Compound	Space group	Functional	Optical constant n at 589 nm
SrPdCl<sub>6</sub>	C2/c	ML-r2SCAN+rVV10 shifted to the HSE06 gap	2.58
CaMgAsP<sub>3</sub>I<sub>10</sub>	Cc	ML-r2SCAN+rVV10 shifted to the HSE06 gap	2.97
C<sub>17</sub>H<sub>10</sub>FN<sub>3</sub>S<sub>2</sub>	P-1	ML-r2SCAN+rVV10 shifted to the HSE06 gap	2.11
Y3Mn2O7	P21	ML-r2SCAN+U shifted to the HSE06 gap	2.36